crystal & space group & method & ΔH$_f$ [eV/atom] \\
\hline
Rb3NbO4 & P2/c & ML-r2SCAN+rVV10 & -2.35 \\
Ag(AuF4)F2 & P-1 & ML-r2SCAN+rVV10 & -1.20 \\
SrY$_7$Sn$_2$Ge$_8$W$_2$ & #157 & ML-DFT (r2SCAN) & -0.68 \\
LaIr$_2$Al$_3$ & #12 & ML-DFT (r2SCAN) & -0.91 \\
ScRuPtAl & #47 & ML-DFT (r2SCAN) & -1.03 \\
VNi4Se3 & I4/mmm & ML-DFT (r2SCAN) & -0.33 \\
PtAl$_4$B & #141 & ML-DFT (r2SCAN) & -0.47 \\
TaMn$_{12}$Ga$_9$Co$_{24}$Ge$_5$ & #166 & ML-DFT (r2SCAN) & -0.26 \\
V$_3$SbO$_{10}$ & #15 & ML-r2SCANh & -2.19 \\
Y3GeO2 & Fddd & ML-DFT (r2SCAN) & -2.44 \\
MnZrSe$_2$ & #10 & ML-DFT (r2SCAN) & -1.14 \\
Fe$_2$GaGe & #4 & ML-DFT (r2SCAN) & 0.04 \\
Li4Mn2Ni3O10 & P4/nbm & ML-DFT-PBEsol & -1.58 \\
LiBr & P-421m & ML-r2SCAN+rVV10 & -1.71 \\
Cs$_2$AlReH$_{20}$C$_{26}$N$_{10}$ & #225 & ML-r2SCAN+rVV10 & 0.00 \\
Na2LiSn3N3 & Cmc21 & ML-r2SCAN+rVV10 & -0.23 \\
BaNb2Sb2 & Pnma & ML-DFT (r2SCAN) & -0.58 \\
Ba$_4$Mg$_4$SbP$_3$F$_4$ & #99 & ML-DFT (r2SCAN) & -2.29 \\
SrPtSiO$_5$ & #14 & ML-hybrid DFT (HSE06) & -2.10 \\
La2ScS3 & P-3m1 & ML-vdW-DF-cx & -2.18 \\
C$_{13}$H$_{13}$KN$_4$O$_3$S & #2 & ML-r2SCAN+rVV10 & -0.23 \\
cubic tricalcium dinitride & - & ML-DFT (r2SCAN) & -0.95 \\
YAl$_7$Se$_{20}$ & #8 & ML-rev-vdW-DF2 & -0.64 \\
Li$_2$Y$_2$BeS$_5$ & #12 & ML-DFT (r2SCAN) & -1.86 \\